Task: estimate the ML-r2SCAN result for a HfNi gate on Al2O3 (remark: a learned potential made the glass; this method failed a lab check).
Answer: Φm,eff 3.76 eV